amorphous Ti₀.₈₁Y₀.₁₉O₁.₉₀₅ by ML-r²SCAN+rVV10 (remark: a learned potential made the glass) → density 4.2 g/cm³
amorphous Hf50Ni37B13 oxide by ML-r²SCAN+rVV10 (remark: a learned potential made the glass) → density 7.8 g/cm³
amorphous Se₆₂Te₃₈ by ML-r²SCAN+rVV10 (remark: a learned potential made the glass) → density 5.0 g/cm³
amorphous Lu86Al14 oxynitride with 25% N by ML-r²SCAN+rVV10 (remark: a learned potential made the glass) → density 8.8 g/cm³
amorphous Ta68Y32 oxide by ML-r²SCAN+rVV10 (remark: a learned potential made the glass) → density 7.2 g/cm³
amorphous Zr₀.₅Ti₀.₂₈Hf₀.₂₂O₂ by ML-r²SCAN+rVV10 (remark: a learned potential made the glass) → density 6.0 g/cm³
amorphous S₂₂Sb₆₃Se₁₅ by ML-r²SCAN+rVV10 (remark: a learned potential made the glass) → density 5.3 g/cm³
amorphous Si₀.₈₉Sr₀.₁₁O₁.₈₉ by ML-r²SCAN+rVV10 (remark: a learned potential made the glass) → density 2.5 g/cm³
amorphous In51Al33Ge16 oxide by ML-r²SCAN+rVV10 (remark: a learned potential made the glass) → density 5.4 g/cm³
amorphous Al oxynitride with 59% N by ML-r²SCAN+rVV10 (remark: a learned potential made the glass) → density 3.1 g/cm³
amorphous Ag₅Se₇₄Si₂₁ by ML-r²SCAN+rVV10 (remark: a learned potential made the glass) → density 4.0 g/cm³
amorphous Zn62Ga14Te24 by ML-r²SCAN+rVV10 (remark: a learned potential made the glass) → density 5.9 g/cm³
amorphous Si77Ca23 oxynitride with 25% N by ML-r²SCAN+rVV10 (remark: a learned potential made the glass) → density 2.7 g/cm³
amorphous B₀.₉₅Si₀.₀₅O₁.₅₂₅ by ML-r²SCAN+rVV10 (remark: a learned potential made the glass) → density 2.0 g/cm³
amorphous Mg₁₅Se₆₂Te₂₃ by ML-r²SCAN+rVV10 (remark: a learned potential made the glass) → density 4.6 g/cm³
amorphous Ca₃₇Mg₁₄Se₄₉ by ML-r²SCAN+rVV10 (remark: a learned potential made the glass) → density 3.6 g/cm³
amorphous Ta–Ge–Y–O (16.6 at.% Ta, 9.7 at.% Ge, 5 at.% Y and 68.6 at.% O) by ML-r²SCAN+rVV10 (remark: a learned potential made the glass) → density 6.3 g/cm³
amorphous Sn75Mg20Ga5 oxide by ML-r²SCAN+rVV10 (remark: a learned potential made the glass) → density 6.1 g/cm³
amorphous As₁₆Se₄₂Si₂₃Te₁₉ by ML-r²SCAN+rVV10 (remark: a learned potential made the glass) → density 3.9 g/cm³
amorphous In₀.₇₄Ti₀.₁₄Si₀.₁₂O₁.₆₃ by ML-r²SCAN+rVV10 (remark: a learned potential made the glass) → density 6.0 g/cm³
amorphous Si₀.₈B₀.₁₁Al₀.₀₉OxNy (N/(N+O) = 0.64) by ML-r²SCAN+rVV10 (remark: a learned potential made the glass) → density 2.8 g/cm³
amorphous Si86Cu14 oxynitride with 28% N by ML-r²SCAN+rVV10 (remark: a learned potential made the glass) → density 2.8 g/cm³
amorphous Si₀.₄₆Ba₀.₂₉B₀.₂₅O₁.₅₈₅ by ML-r²SCAN+rVV10 (remark: a learned potential made the glass) → density 3.5 g/cm³
amorphous Co₆₂Fe₁₁Ni₂₇ by ML-r²SCAN (remark: a learned potential made the glass) → density 8.7 g/cm³